Al2AuCuTe4 (I-4, #82) by ML-r2SCAN and r2SCAN+rVV10 -> electronic permittivity 9.4
MoTa in contact with a-Al2O3 by ML-DFT-r2SCAN (remark: a learned potential made the glass; this method failed a lab check) -> effective work function 3.92 eV
Li2Sn2TeS2 (R-3m) by ML-r2SCANh (remark: without LO-TO splitting) -> highest zone-center phonon 358 cm-1
a-Ca0.85B0.15O0.91N0.11 by ML-r2SCAN+rVV10 (remark: a learned potential made the glass) -> formation energy -2.79 eV/atom